monoclinic LiSi2Sn3 (Cc), (010) face by an ML model of the study of adsorption in HSE06+D4 (starting from r2SCAN's structures) → energy of adsorption of sulfur from D4-corrected HSE06 -1.2 eV